Surrogate-model predictions

1. Pm-3m HfIr3(111) on P3221 SiO2(10-10): surrogate r²SCAN+rVV10 (remark: this method failed a lab check: work of separation) work per unit area to separate the interface into two free surfaces 3.22 J m⁻²
2. P63/mmc Cd(10-10) on Im-3m W(100): surrogate r²SCAN+rVV10 work per unit area to separate the interface into two free surfaces 3.02 J m⁻²
3. Mg4Ta2O9(0001) with an Al4C3(0001) overlayer: surrogate r²SCAN+rVV10 work per unit area to separate the interface into two free surfaces 0.84 J m⁻²
4. V3Ge(100) with a Mo5Si3(110) overlayer: surrogate r²SCAN+rVV10 work per unit area to separate the interface into two free surfaces 4.32 J m⁻²
5. PbO(100) with a TaB2(10-12) overlayer: surrogate r²SCAN+rVV10 (remark: this method failed a lab check: work of separation) work per unit area to separate the interface into two free surfaces 1.03 J m⁻²
6. cubic ZrO2(111) with a PbBr2(001) overlayer: surrogate r²SCAN+rVV10 work per unit area to separate the interface into two free surfaces 0.39 J m⁻²
7. Pm-3m HfIr3(100) on P41212 TeO2(100): surrogate r²SCAN+rVV10 (remark: this method failed a lab check: work of separation) work per unit area to separate the interface into two free surfaces 3.07 J m⁻²
8. Ag(111) with a ScB12(110) overlayer: surrogate r²SCAN+rVV10 work per unit area to separate the interface into two free surfaces 2.33 J m⁻²